Values estimated by a neural network for possibly hypothetical materials

- Hf2TiSe6 in P-3m1: ML-r2SCAN+rVV10 hole eff. mass (ab plane) 0.46 m₀
- AcAgTeS in R-3m: ML-r2SCAN+rVV10 hole eff. mass (ab plane) 0.90 m₀